Surrogate-model predictions

{"compound": "HfO2", "system": "N substituting O and migrating via a O vacancy carrying total charge +3, polar orthorhombic", "method": "ML-r2SCAN", "long-range migration barrier [eV]": 1.13}
{"compound": "4H-SiC", "system": "+1 state of Mo_C–V_C pair", "method": "surrogate r2SCAN", "migration barrier [eV]": 5.21}
{"compound": "GaAs", "system": "Sr substituting Ga and migrating via a Ga vacancy in the -4 charge state, zinc-blende", "method": "estimated r2SCAN", "kinetic barrier to long-range diffusion [eV]": 2.43}
{"compound": "Sc2O3", "space_group": "Ia-3", "system": "sulfur migration by the interstitial mechanism, bixbyite, charge 0", "method": "ML-HSE06", "activation energy for migration [eV]": 1.46}
{"compound": "bixbyite Y2O3", "system": "-4 state of Ba substituting Y and migrating via a Y vacancy", "method": "surrogate HSE06", "kinetic barrier to long-range diffusion [eV]": 2.69}
{"compound": "YOF", "space_group": "R-3m", "system": "Ta migration by the interstitial mechanism, rhombohedral, charge +5", "method": "estimated HSE06", "diffusion barrier [eV]": 2.62}
{"compound": "SnO", "system": "interstitial Sb atoms with charge +3, tetragonal", "method": "ML-predicted r2SCAN", "long-range migration barrier [eV]": 1.05}
{"compound": "silicon", "system": "Cr on interstitial sites in the +1 charge state", "method": "surrogate r2SCAN", "rate-limiting migration barrier [eV]": 0.73}
{"compound": "Hf0.5Zr0.5O2 in hafnia's polar orthorhombic form, with Hf and Zr in alternate (001) planes", "system": "+1 state of the interstitial B atom", "method": "estimated HSE06", "migration energy [eV]": 1.3}
{"compound": "BN", "system": "Cd in interstitial configuration in the 0 charge state, hexagonal", "method": "surrogate r2SCAN", "migration barrier [eV]": 0.07}
{"compound": "bixbyite In2O3", "system": "Ta_In–V_In pair carrying total charge -2", "method": "ML-HSE06", "long-range migration barrier [eV]": 2.97}
{"compound": "GaN", "system": "+2 state of Fe(Ga) diffusing via V(Ga), wurtzite", "method": "estimated r2SCAN", "migration barrier [eV]": 2.8}
{"compound": "ZrO2", "system": "As on the O site paired with a O vacancy in charge state +1, monoclinic", "method": "ML-estimated r2SCAN", "migration energy [eV]": 2.58}
{"compound": "GaSb", "space_group": "F-43m", "system": "Ge hopping via vacancies, zinc-blende, on Ga's site, paired with a vacancy of Ga, charge 0", "method": "ML-predicted HSE06", "diffusion barrier [eV]": 1.7}
{"compound": "TiC", "system": "Re(Ti) diffusing via V(Ti), rock-salt", "method": "estimated r2SCAN", "migration enthalpy [eV]": 5.29}
{"compound": "SnO2", "space_group": "P42/mnm", "system": "migration of interstitial Zr, rutile, charge +3", "method": "ML-r2SCAN", "migration enthalpy [eV]": 1.1}